LaNdSi2B2O10 (space group #38); ML-r2SCAN; total (electronic + ionic) dielectric constant 10.7
Rb2TeS4 (space group #12); ML-r²SCAN and r²SCAN+rVV10; total (electronic + ionic) dielectric constant 11.1
Bi2TeP4O14 (space group P-1); ML-r2SCAN; total (electronic + ionic) dielectric constant 15.9
SrAlO(FeO3) (space group #56); ML-r2SCAN; total (electronic + ionic) dielectric constant 10.5
Li2SbAsO4F4 (space group P-1); ML-r²SCAN and r²SCAN+rVV10; total (electronic + ionic) dielectric constant 7.3
TlH3F4 (space group R-3c); ML-r2SCAN; total (electronic + ionic) dielectric constant 12.4
AgMg3NbO6 (space group R-3c); ML-r2SCAN; total (electronic + ionic) dielectric constant 25.1
Rb6AuH3Cl2 (space group #12); ML-r²SCAN and r²SCAN+rVV10; total (electronic + ionic) dielectric constant 6.8
HfSnF8 (space group Cmmm); ML-r2SCAN; total (electronic + ionic) dielectric constant 7.2
CsLaMo2O8 (space group P-3m1); ML-r²SCAN and PBEsol+U; total (electronic + ionic) dielectric constant 7.9
Ni3(PO4)2 (space group #2); ML-r²SCAN+U and HSE06; total (electronic + ionic) dielectric constant 7.1
BaTi(BO3)2 (space group #148); ML-r2SCAN; total (electronic + ionic) dielectric constant 18.0
Ca2ErTaO6 (space group Fm-3m); ML-r2SCAN; total (electronic + ionic) dielectric constant 56.2
BaCaCr2O8 (space group #148); ML-r²SCAN+U and HSE06; total (electronic + ionic) dielectric constant 9.5
CaBi2ZrS6 (space group #5); ML-r²SCAN and r²SCAN+rVV10; total (electronic + ionic) dielectric constant 35.6
Ta2W2O11 (space group P-1); ML-r²SCAN+U; total (electronic + ionic) dielectric constant 40.7
Hg2AsO3F (space group #72); ML-r2SCAN; total (electronic + ionic) dielectric constant 9.7
YFeIrO6 (space group P-31c); ML-r²SCAN+U and HSE06; total (electronic + ionic) dielectric constant 26.7
RbCdI3 (space group #221); ML-r2SCAN; total (electronic + ionic) dielectric constant 16.9
C7H7BF3KO (space group Pca21); ML-r²SCAN+rVV10 and HSE06; total (electronic + ionic) dielectric constant 3.62
Li2Si2O5 (space group #37); ML-HSE06; total (electronic + ionic) dielectric constant 5.11
Ge4Bi2Te5SeO (space group #63); ML-r²SCAN and r²SCAN+rVV10; total (electronic + ionic) dielectric constant 161
NiBe7Sn8As16 (space group #82); ML-r2SCAN; total (electronic + ionic) dielectric constant 15.1
Ca3TiZr2N6 (space group C2/m); ML-r2SCAN; total (electronic + ionic) dielectric constant 123